β-AlGaO3/β-(Al0.375Ga0.625)2O3 on β-Ga2O3(010) / an ML model of a dielectric-dependent hybrid+SOC (remark: this method failed a lab check) / electron barrier from the first layer into the second -0.3 eV
CaZr0.5Ge0.5O3/lead titanate on SrTiO3(001) / an ML model of a dielectric-dependent hybrid+SOC (remark: this method failed a lab check) / electron barrier from the first layer into the second -2.6 eV
Ba0.5Sr0.5Sn0.5Ti0.5O3/silver antimonate on KTaO3(001) / an ML model of a dielectric-dependent hybrid+SOC (remark: this method failed a lab check) / electron barrier from the first layer into the second -3.3 eV
β-Al0.75Ga1.25O3/β-AlGaO3 on β-Ga2O3(010) / an ML model of a dielectric-dependent hybrid+SOC (remark: this method failed a lab check) / electron barrier from the first layer into the second 0.3 eV